To the reader: each result here is what a machine-learned model estimates the named functional would give, not a calculation or measurement. Some random noise has been added.

With surrogate HSE06, the total binding energy for a monovacancy with four Ga substituted in its first shell in germanium (remark: all defects neutral) is 2.2 eV.
The short answer is that the surrogate HSE06 binding energy for silicon with the Pd interstitial sitting right next to an interstitial N atom (remark: all defects neutral) is about 1.25 eV.
With the surrogate HSE06 functional, the interstitial binding energy (relative to the existing neutral cluster and a distant neutral interstitial, positive if bound) for an interstitial F atom bound to the NV cluster in Si (Fd-3m) works out to 2.93 eV.
For Cu substituting for Ge directly beside a single C atom replacing Ge in Ge (remark: all defects neutral), surrogate HSE06 gives the pair binding energy as 0.61 eV.
When a dopant-vacancy complex of composition GaMgV in Si (Fd-3m) is treated with surrogate HSE06, the vacancy-dopant cluster binding energy (amount by which the neutral cluster lies below all its isolated neutral parts) is about 3.8 eV.
The surrogate HSE06 prediction for the binding energy (energy released when two neutral defects form a neutral pair) of SiGe (F-43m) with substitutional S on the Si site sitting right next to interstitial Pt is about 1.4 eV.
For the sequential binding energy (energy with which the preformed neutral cluster holds one further neutral interstitial) of a vacancy whose nearest neighbours include one Sb in silicon after capturing interstitial S, surrogate HSE06 yields 4.26 eV.
What does surrogate HSE06 give for the binding energy of an extra B atom between lattice sites paired with Ni on the Si sublattice at nearest-neighbour distance in silicon (remark: all defects neutral)? 3.99 eV.
Estimated complex binding energy (sum of the two neutral formation energies minus that of the neutral pair) for In occupying one Ge site next to a single Na interstitial in SiGe (F-43m) (surrogate HSE06): 1.8 eV.
Density functional theory with surrogate HSE06 puts the full dissociation energy (cost of separating the cluster into a vacancy and individual dopants, all neutral) for a vacancy with one Be and two N on neighbouring lattice sites in Si at 6.12 eV.
For a system consisting of the vacancy-dopant cluster ZnV in Si after capturing interstitial Al (remark: all defects neutral), the surrogate HSE06 stepwise interstitial binding energy is about 4.8 eV.
Q: What is the surrogate HSE06 pairing energy (isolated neutral defects minus neutral pair, positive if bound) for one Na atom in place of a host Si atom with an extra Co atom between lattice sites as its nearest neighbour in silicon? A: about 2.1 eV.
Based on surrogate HSE06, the complex binding energy (sum of the two neutral formation energies minus that of the neutral pair) for one Ca atom in place of a host Si atom directly beside Na occupying one Ge site in SiGe is estimated at about 3.27 eV.
Turning to the defect in Si (Fd-3m) made by adding a single O interstitial to a vacant site bordered by one S in substitutional positions (remark: all defects neutral), the surrogate HSE06 binding energy of the added interstitial amounts to 2.4 eV.
System: SiGe, ordered as zinc blende (the real alloy is random) containing the Nb-on-Ge substitution and the H_Si substitutional defect as nearest neighbours; functional: surrogate HSE06; pair binding strength (energy by which the neutral pair lies below its separate neutral constituents): 2.71 eV.
When Li at a site normally held by Ge immediately neighbouring Nb on the Si sublattice in SiGe, ordered as zinc blende (the real alloy is random) is treated with surrogate HSE06, the binding energy (drop in energy from two distant neutral defects to one neutral pair) is 3.44 eV.
Estimated pair binding energy for a pair of adjacent defects in Ge (Fd-3m) comprising Sb on a host lattice site and one C atom in an interstitial position (remark: all defects neutral) (surrogate HSE06): 0.8 eV.
